Machine-learning estimates, not calculations

Calculations on Si on C's site next to Sr on C's site in C (Fd-3m) with ML-HSE06 yield a pair binding energy (positive if bound) for Si_C⁰ + Sr_C⁺ → (Si_C-Sr_C)⁺ of 1.31 eV.

Calculations on the As_Al–Be_Al center in α-Al₂O₃ with ML-HSE06 yield a pair binding energy (positive if bound) for As_Al²⁺ + Be_Al⁺ → (As_Al-Be_Al)³⁺ of -0.26 eV.